# Properties predicted by machine learning for possibly hypothetical materials (not simulated directly)

Calculations on Ni6InAu (space group P4/mmm) with ML-DFT (r2SCAN) yield a fractional change in magnetic moment per fractional change in volume of 1.3.

With ML-r2SCAN+rVV10, we obtain for cubic calcium telluride (100)/cubic cesium auride (110) a shortest interatomic distance across the interface of 3.1 Å.

Calculations on TlH2I3O9 (space group P1) with ML-DFT (r2SCAN) yield a transverse elastic wave velocity vt of 1.6 km s⁻¹.

Calculations on Ba3CaRhO6 (space group R-3c) with ML-PBEsol+U yield an intensity of the strongest IR band of 2018 km/mol.

With ML-r2SCAN+rVV10, we obtain for Pd2Se2S (space group Pmmn) a F_vib(200 K) of 9 meV/atom.

Calculations on Ag2CdGeTeC3 (space group Cm) with ML-r2SCAN+rVV10 yield a F_vib(600 K) of -123 meV/atom.

Calculations on Zn3Au4 (space group R-3) with ML-DFT (r2SCAN) yield a SOC-corrected formation energy of -0.2 eV atom⁻¹.

Calculations on Ba2Tl2NiF12 (space group P-1) with ML-r2SCAN+U yield a universal anisotropy of 0.6.